triclinic W2RaBaO8 (P1) by ML-r2SCAN -> mean linear CTE at 300 K 13.0 ppm/K
orthorhombic Bi2BaO4 (Pnma) by ML-r2SCAN, quasi-harmonic to first order -> α_V/3 at 300 K (r2SCAN) 14.3 ppm/K
hexagonal PbO (P6_3mc) by ML-r2SCAN -> mean linear CTE at 300 K 13.9 ppm/K
hexagonal ScTlAsO6 (P6_322) by ML-r2SCAN, quasi-harmonic to first order -> α_V/3 at 300 K (r2SCAN) 7.5 ppm/K
TlNaMgCl4 (P1) by ML-r2SCAN, quasi-harmonic to first order -> α_V/3 at 300 K (r2SCAN) 30.8 ppm/K
rhombohedral LaSb3Te6 (R-3m) by ML-r2SCAN+rVV10 -> mean linear CTE at 300 K 14.0 ppm/K
orthorhombic AlBe2SbTe2 (Cmc2_1) by ML-r2SCAN -> mean linear CTE at 300 K 7.6 ppm/K
tetragonal Mg2Te (I4/mmm) by ML-r2SCAN -> mean linear CTE at 300 K 24.9 ppm/K